Co$_{4}$SbSn$_{2}$Ti$_{2}$Zr (space group Imm2) by ML-PBEsol → ΔE$_{f}$ -0.49 eV per atom
C$_{24}$H$_{24}$SnN$_{6}$O$_{2}$Se$_{2}$ (space group P$\bar{1}$) by ML-r²SCAN+rVV10 → hole mass 8.4 m_0
ScAs deposited on BeTe(110) by ML-r2SCAN → interface energy E$_{int}$ 0.34 J m⁻²
Fe$_{3}$Ge$_{2}$Ir$_{2}$Mn$_{4}$V$_{3}$ (space group P$\bar{4}$2m) by ML-r2SCAN → bulk modulus K 151 GPa